Q: What does ML-r2SCAN+rVV10 give for the (10-1) surface of FrGeH3 (space group P21/m)?
A: The γ_surf is 0.19 J/m^2.

Task: estimate the ML-r²SCAN result for C12H18O2S (space group C2, No. 5).
Answer: bulk modulus 9.7 GPa

Q: What does an ML model of the study of adsorption in HSE06 (starting from r2SCAN+rVV10's structures) give for the (001) surface of ZrAuGe2 (space group P4/mmm)?
A: The HSE06 adsorption energy of CO is -0.80 eV.

Q: What does ML-HSE06 + SOC give for ZnSe/Al0.3125In0.6875As on a (110) In0.375Al0.625As substrate (remark: this method failed a lab check)?
A: The conduction-band offset (second layer minus the first layer) is -0.06 eV.

Task: estimate the ML-r2SCAN with HSE06 band edges result for ScIr2 on c-BN(001) (remark: this method failed a lab check).
Answer: electron injection barrier 3.77 eV

Task: estimate the ML-r²SCAN result for Ag3P (space group P-6m2, No. 187).
Answer: Drude plasma frequency 3.93 eV

Q: What does ML-r2SCAN+rVV10 with HSE06 band edges give for HfSe3(001)/Bi2Al4O9(100), fit 2?
A: The valence-band offset (film minus the substrate) is 0.20 eV.

Q: What does ML-r2SCAN+rVV10 give for Cs2Sc2USe6 (space group C2/m, No. 12)?
A: The electron effective mass is 7.2 m0.